Surrogate-model predictions

Formula; Symmetry; System; Method; Remark; ε(0/2−) − Ev [eV]
α-Al2O3; R-3c, rhombohedral; complex formed by Ba substituting for Al and interstitial Cu; ML-HSE06; shallow levels aren't counted; 7.45